Properties predicted by machine learning for known or invented materials:

ML-DFT (r2SCAN) gives Mg3Au/amorphous SiO2 (remark: a learned potential made the glass) an unrelaxed interfacial separation energy per unit area of 1.21 J m⁻².
ML-DFT (r2SCAN) gives the Hf2Cu/N-terminated diamond(111) interface an interfacial energy σ of 3.10 J m⁻².
ML-DFT (r2SCAN) predicts that TiRh3Zn2 (P4/nmm) has a plasma energy ħω_p of 4.08 eV.
ML-HSE06 + spin-orbit coupling predicts that the AlSb–In0.6875Al0.3125As0.5Sb0.5 heterointerface, (001) orientation, at the in-plane lattice constant of InP (remark: this method failed a lab check) has a conduction band lineup (In0.6875Al0.3125As0.5Sb0.5 measured from AlSb) of -0.34 eV.
ML-DFT (r2SCAN) gives MgCdSe2 (P-4m2) an electronic part of the relative permittivity (εel) of 5.17.
ML-r²SCAN with hybrid band edges predicts that an amorphous Y0.6Ge0.4O1.24N0.31/4H-SiC stack (remark: a learned potential made the glass; this method failed a lab check) has a conduction band lineup (Y0.6Ge0.4O1.24N0.31 measured from 4H-SiC) of 0.11 eV.
ML-DFT-PBEsol predicts that Ca2TiSi2O8 (P4bm) has a modulus of elasticity in shear of 43.2 GPa.
ML-r²SCAN with hybrid band edges gives an amorphous Mg0.5Ti0.5O0.91N0.39/4H-SiC stack (remark: a learned potential made the glass; this method failed a lab check) a conduction band lineup (Mg0.5Ti0.5O0.91N0.39 measured from 4H-SiC) of -0.56 eV.
ML-r²SCAN+rVV10 predicts that amorphous germanium-boron-tellurium (35 at.% Ge, 21 at.% B and 44 at.% Te) (remark: a learned potential made the glass) has a dens. of 5.08 g cm⁻³.
ML-DFT (r2SCAN) predicts that Li2ZnMoO4 (Pmn21) has a bulk modulus B of 106 GPa.
ML-r²SCAN+rVV10 gives amorphous titanium-tellurium (55 at.% Ti and 45 at.% Te) (remark: a learned potential made the glass) a ΔEf of -0.46 eV per atom.
ML-r²SCAN with HSE06 band edges gives a Br-on-O substitution in Mg2SeO (P3m1) (in the growth that favours it most) (remark: further charges may be stable) an energy of defect formation with the Fermi level at the gap centre of 0.21 eV.
ML-DFT (r2SCAN) gives the (102) surface of K2SnCl2F4 (I4/mmm) a valence band maximum below the vacuum level of 7.73 eV.
ML-DFT-PBEsol predicts that BaIr2Ge (P63/mmc) has a modulus of elasticity in shear of 37.5 GPa.
ML-HSE06 + spin-orbit coupling predicts that the In0.9375Ga0.0625Sb–In0.625Ga0.375As0.75Sb0.25 heterointerface, (110) orientation, at the in-plane lattice constant of In0.3125Ga0.6875Sb (remark: this method failed a lab check) has a conduction band lineup (In0.625Ga0.375As0.75Sb0.25 measured from In0.9375Ga0.0625Sb) of -0.84 eV.
ML-r²SCAN+rVV10 gives P63/mmc Ta2GaC(0001) on a Fm-3m La(111) substrate (remark: this method failed a lab check) a separation work of 3.11 J m⁻².